Estimated by a model fitted to DFT

| formula | case | functional | remark | charge-state transition level (2+/0) referenced to the VBM [eV] |
|---|---|---|---|---|
| monoclinic hafnium dioxide | substitutional beryllium impurity at the hafnium site paired with a substitutional carbon impurity at the oxygen site | ML-predicted HSE | shallow levels aren't counted | 3.51 |